Al4 Ga2 La3 (C2/m) by ML-DFT-r2SCAN → wavelength (dip in reflectance) 552 nm
Bi1 Sb4 U5 (Immm) by ML-r2SCAN+rVV10 → wavelength (dip in reflectance) 548 nm
B2 Ca1 Cd3 Cu2 Mg5 (P6/mmm) by ML-DFT-r2SCAN → wavelength (dip in reflectance) 532 nm
Ni3 Sb1 Y2 (R3m) by ML-DFT-r2SCAN → wavelength (dip in reflectance) 501 nm
Al5 Cu1 Tb18 (P-62m) by ML-DFT-r2SCAN → wavelength (dip in reflectance) 551 nm
Ir4 Y3 Zr1 (P4/mmm) by ML-DFT-r2SCAN → wavelength (dip in reflectance) 444 nm
Al1 Os6 Sc2 Si1 Sm2 (P312) by ML-DFT-r2SCAN → wavelength (dip in reflectance) 494 nm
Ag1 Co6 Ge1 (P4/mmm) by ML-DFT-r2SCAN → wavelength (dip in reflectance) 447 nm
Al2 Ni1 Pt2 (P4/mbm) by ML-DFT-r2SCAN → wavelength (dip in reflectance) 544 nm
ErAgV (P-62m) by ML-DFT-r2SCAN → wavelength (dip in reflectance) 516 nm
Ag1 S2 Zn1 (Cmc21) by ML-DFT-r2SCAN → wavelength (dip in reflectance) 566 nm
YAl3Ir4N4 (C2/c) by ML-DFT-r2SCAN → wavelength (dip in reflectance) 510 nm
Ge1 In1 Rb1 (P-6m2) by ML-DFT-r2SCAN → wavelength (dip in reflectance) 594 nm
NiZnGeO (P4/nmm) by ML-DFT-r2SCAN → wavelength (dip in reflectance) 516 nm
Ca2 P5 Sr3 Ti5 (C2/m) by ML-DFT-r2SCAN → wavelength (dip in reflectance) 501 nm
Ca6 P1 Zn2 (Fm-3m) by ML-DFT-r2SCAN → wavelength (dip in reflectance) 473 nm
AlMgAg3 (Cmcm) by ML-DFT-r2SCAN → wavelength (dip in reflectance) 571 nm
Al3 Hf3 Rh1 Si2 (P-62m) by ML-DFT-r2SCAN → wavelength (dip in reflectance) 462 nm
Au1 In5 Sr2 (Cmcm) by ML-DFT-r2SCAN → wavelength (dip in reflectance) 530 nm
Gd3 Lu2 Sc1 Tb6 Te12 (Cmmm) by ML-r2SCAN+rVV10 → wavelength (dip in reflectance) 488 nm
La4 Rb1 S3 (P63/mmc) by ML-r2SCAN+rVV10 → wavelength (dip in reflectance) 473 nm
Cu4 Sb2 Sr1 (R-3m) by ML-DFT-r2SCAN → wavelength (dip in reflectance) 446 nm
Cu2AgAsSe4 (I-42m) by ML-DFT-r2SCAN → wavelength (dip in reflectance) 543 nm
Au1 Ba3 In5 La2 Rh1 (P2) by ML-DFT-r2SCAN → wavelength (dip in reflectance) 495 nm